Neural-network predictions for known or invented materials

In<sub>0.3125</sub>Ga<sub>0.6875</sub>As<sub>0.75</sub>Sb<sub>0.25</sub>–In<sub>0.875</sub>Al<sub>0.0625</sub>Ga<sub>0.0625</sub>As heterointerface on InP(001)
functional: ML-HSE06+SOC
remark: this method failed a lab check
electron barrier from the first layer into the second: -0.22 eV

In<sub>0.125</sub>Al<sub>0.8125</sub>Ga<sub>0.0625</sub>Sb–InAs heterointerface on GaSb(001)
functional: ML-HSE06+SOC
remark: this method failed a lab check
electron barrier from the first layer into the second: -1.40 eV

Sn<sub>0.0625</sub>Si<sub>0.9375</sub>–Ge<sub>0.3125</sub>Si<sub>0.6875</sub> heterointerface on GaAs(001)
functional: ML-HSE06+SOC
remark: this method failed a lab check
electron barrier from the first layer into the second: 0.12 eV

InAs–Al<sub>0.3125</sub>Ga<sub>0.6875</sub>As<sub>0.25</sub>Sb<sub>0.75</sub> heterointerface on GaSb(001)
functional: ML-HSE06+SOC
remark: this method failed a lab check
electron barrier from the first layer into the second: 0.90 eV

Mg<sub>0.6875</sub>Hg<sub>0.3125</sub>Se–CdS<sub>0.4375</sub>Se<sub>0.1875</sub>Te<sub>0.375</sub> heterointerface on InP(001)
functional: ML-HSE06+SOC
remark: this method failed a lab check
electron barrier from the first layer into the second: -0.06 eV

Si0.71875Ge0.28125/Ge on Si0.75Ge0.25(001)
functional: ML-HSE06+SOC
remark: this method failed a lab check
electron barrier from the first layer into the second: 0.33 eV

In<sub>0.875</sub>Al<sub>0.0625</sub>Ga<sub>0.0625</sub>P–Al<sub>0.6875</sub>In<sub>0.3125</sub>As heterointerface on InP(001)
functional: ML-HSE06+SOC
remark: this method failed a lab check
electron barrier from the first layer into the second: 0.42 eV

Ga<sub>0.6875</sub>In<sub>0.3125</sub>Sb–Al<sub>0.0625</sub>Ga<sub>0.9375</sub>As<sub>0.3125</sub>Sb<sub>0.6875</sub> heterointerface on InAs<sub>0.875</sub>P<sub>0.125</sub>(001)
functional: ML-HSE06+SOC
remark: this method failed a lab check
electron barrier from the first layer into the second: -0.16 eV

InAs–In<sub>0.875</sub>Ga<sub>0.125</sub>As<sub>0.375</sub>P<sub>0.625</sub> heterointerface on InP(001)
functional: ML-HSE06+SOC
remark: this method failed a lab check
electron barrier from the first layer into the second: 0.31 eV

Zn<sub>0.3125</sub>Cd<sub>0.125</sub>Mg<sub>0.5625</sub>S<sub>0.4375</sub>Se<sub>0.5625</sub>–GaSb<sub>0.5</sub>As<sub>0.5</sub> heterointerface on In<sub>0.8125</sub>Ga<sub>0.1875</sub>P(110)
functional: ML-HSE06+SOC
remark: this method failed a lab check
electron barrier from the first layer into the second: -0.03 eV

GaSb<sub>0.4375</sub>As<sub>0.5625</sub>–Ga<sub>0.375</sub>In<sub>0.625</sub>P heterointerface on In<sub>0.25</sub>Al<sub>0.75</sub>As(001)
functional: ML-HSE06+SOC
remark: this method failed a lab check
electron barrier from the first layer into the second: -0.06 eV

Sn<sub>0.125</sub>Si<sub>0.875</sub>–Ge<sub>0.0625</sub>Si<sub>0.9375</sub> heterointerface on Si<sub>0.5</sub>Ge<sub>0.5</sub>(001)
functional: ML-HSE06+SOC
remark: this method failed a lab check
electron barrier from the first layer into the second: -0.22 eV